Q: What does ML-r2SCAN+U give for a (0001)-oriented surface of Cs2Ni2Si2O7 [P-31m]?
A: The ionization potential is 3.07 eV.

Task: estimate the ML-r2SCAN+rVV10 result for a (110)-oriented surface of Ca3SbAs [Pm-3m].
Answer: ionization potential 2.47 eV